# A fitted model's guesses for possibly hypothetical materials (not first-principles results)

## F4̄3m GaN(100) on Fm3̄m RbCl(100)
ML-r2SCAN+rVV10 results
remark: this method failed a lab check
work of separation: 0.8 J/m²

## P-3m1 Mg3Sb2(01-11) on P42/mnm SnO2(101), fit 4
ML-r2SCAN+rVV10 results
remark: this method failed a lab check
work of separation: 1.6 J/m²